# Output of a DFT surrogate for known or invented materials (not simulated directly)

We ran ML-r2SCAN+rVV10 on a-Zr₁₄.₂Hf₁₂.₂La₈.₃O₆₅.₃ (remark: a learned potential made the glass) and found that its E_form is -3.7 eV per atom.
When Rb2LiScBr6 (Fm-3m) is calculated with ML-r2SCAN+rVV10, the bulk modulus K is 24 GPa.
When rhombohedral CaPt₃Cu₈ (R3m) is calculated with ML-r2SCAN, the shear modulus μ is 56 GPa.
We ran ML-r2SCAN on Sc4Pd2La (R-3m) and found that its plasma frequency ωp is 2.5 eV.